Estimated by a model fitted to DFT

When I4/m Ba2CaWO6(001) on P63/mmc MoTe2(0001) is calculated with estimated r²SCAN+rVV10, the work of separation is 0.4 J/m2.

When a film of Fm-3m NaCl (100) on I-42m Cu2HgSiTe4 (103) is calculated with estimated r²SCAN+rVV10, the work of separation is 0.3 J/m2.

When a film of Pm-3m LaSn3 (110) on I4/m Ti4O5 (001) is calculated with estimated r²SCAN+rVV10, the work of separation is 1.1 J/m2.

When Pt3Sn (111) in contact with RuB2 (210) is calculated with estimated r²SCAN+rVV10 (remark: this method has passed no lab check, and failed one on pairs that react), the work of separation is 3.2 J/m2.

We ran estimated r²SCAN+rVV10 on Pnma BaCeO3(010) on I-42d MgGeAs2(001) and found that its work of separation is 1 J/m2.

When a film of I4_1/a BaWO4 (001) on P-3m1 CaMg2Bi2 (0001) is calculated with estimated r²SCAN+rVV10, the work of separation is 0.7 J/m2.

We ran estimated r²SCAN+rVV10 on P6/mmm YCo5(0001) on I4/mmm Sr4P2O(101) (remark: this method failed a lab check: work of separation) and found that its work of separation is 2.1 J/m2.

When a film of Pm-3m HoRh (111) on P6_3mc MoN (10-10) is calculated with estimated r²SCAN+rVV10, the work of separation is 3.3 J/m2.